Surrogate-model predictions

With ML-predicted r²SCAN+rVV10, we obtain for tetragonal BaTiO3 (100) with a cubic KNiF3 (100) overlayer an ideal work of separation of 2.04 J/m².